| Formula | Symmetry | Case | Method | Remark | Defect's deepest level, from the nearer band edge [eV] |
|---|---|---|---|---|---|
| K2O (potassium oxide) | #225 | O vacancy (V_O) | ML-r2SCAN, against HSE06's band edges | - | 0.84 |
| AuAlTe2 | #122 | interstitial Ne atom (Ne_i) | ML-r2SCAN, against HSE06's band edges | - | 0.233 |
| SiSeTe | #14 | Ta substituting for Si (Ta_Si) | ML-r2SCAN+rVV10, against HSE06's band edges | - | 1.05 |
| AgCuHgGeTe4 | I-4 | interstitial Zn | ML-r2SCAN, against HSE06's band edges | - | 0.100 |
| ErOF | P21/c | interstitial Cu | ML-r2SCAN, against HSE06's band edges | 4f levels left out | 2.30 |
| Ba3PtZrSe2S4 | #9 | K substituting for Ba (K_Ba) | ML-r2SCAN, against HSE06's band edges | - | 0.466 |
| Sr3Ge2Sb4 | #14 | interstitial Cl atom (Cl_i) | ML-r2SCAN+rVV10, against HSE06's band edges | - | 0.285 |
| MgMo2O7 (magnesium dimolybdate) | #14 | interstitial Cu atom (Cu_i) | ML-r2SCAN, against HSE06's band edges | - | 1.59 |
| ZrSe2 (zirconium diselenide) | #164 | interstitial C atom (C_i) | ML-r2SCAN+rVV10, against HSE06's band edges | - | 0.315 |
| HgZn3S4 | #31 | Fr substituting for Zn (Fr_Zn) | ML-r2SCAN, against HSE06's band edges | - | 0.81 |
| ZnBeS2 | #160 | As substituting for S (As_S) | ML-r2SCAN, against HSE06's band edges | - | 1.38 |
| Cu15TaNb4S20 | #81 | Ti substituting for Nb (Ti_Nb) | ML-r2SCAN, against HSE06's band edges | - | 0.300 |
| Be2SnSiAs4 | #82 | Pd substituting for Si (Pd_Si) | ML-r2SCAN, against HSE06's band edges | - | 0.54 |
| Mg3ZnO4 | Cm | Cd on Mg's site | ML-r2SCAN, against HSE06's band edges | - | 0.61 |
| SrTiO3 | Pm-3m | interstitial F | ML-r2SCAN, against HSE06's band edges | - | 1.27 |
| NiAl2O4 (nickel aluminate) | #62 | Ni on the Al site (Ni_Al) | ML-r2SCAN, against HSE06's band edges | - | 1.78 |